Estimates, from a fitted model

# ML-estimated band gap [eV]; ML-estimated thermal conductivity [W/(m K)]
La0.1Ce0.9O1.9 (Fm-3m) is 3.21 8.0
SnHg7N4Cl6 (P213) is 2.00 0.78
Rb1.56Ni3.16Ti4.84O16 is 1.87 2.46
Gd2FeBiO6 is 2.14 1.87
Nb0.3ReBi0.7S4 is 0.94 3.53
InCuSe1.17S0.83 is 1.13 3.73
EuSe0.05S0.95O4 is 3.32 3.93
TlPd0.7Pb0.3I3 is 1.29 0.317
Zr1.9Hf0.1Se0.98S3.02 is 1.53 5.2
MgSiAg2Se4 is 2.50 0.399
Tl3PS3 is 2.02 0.451
Tm2Se0.1O2.9 is 4.92 5.8
Nb0.04Sn3Ir1.96Se3 is 0.46 6.9
LiYTe2 is 1.91 1.66
Sn3PbNa2Se8 is 1.45 0.61
RuS1.911Se0.039 is 1.37 16.7
Si0.8Ge0.2O2 is 7.33 4.09
AgIn0.91Al0.09Se2 is 1.40 0.71
Na0.15Li0.85ZnP is 2.01 4.31
Sr2Ca2P2O is 1.80 1.69
CdAg2SiS4 is 2.72 0.56
La0.9Ce0.1F3 is 6.98 2.51
Ag2ZnSn0.3Ge0.7S4 is 2.30 0.63
Ba4.8Tl1.2SeS5 is 2.51 0.76
InAsS4 is 2.75 2.06
MoWZn2O7 is 2.51 2.45
Na2ZnSn1.9Zr0.1S6 is 2.84 1.20
YLiGeS4 is 3.03 1.78
Ba0.9Sn0.1S (Pnma) is 2.95 1.06
Cu3TiRbO4 is 2.22 1.02
KB3As2S10 is 2.75 1.65
Zn0.3Hg0.7Te is 0.28 1.03